Estimates, from a fitted model

ML-estimated average volume per atom [Å³/atom]
NbGeAu 16.59
Tb2FeC4 13.12
Yb0.2Nd1.8SO2 18.12
Na$_5$LaCo$_2$N$_{12}$O$_{24}$ 12.16
MnMo 13.75
Ga$_4$H$_{12}$IN 14.13
Pb$_{0.3}$Zn$_{0.7}$SeO$_3$ 14.65
Fe7Ga10Cl8O18 14.58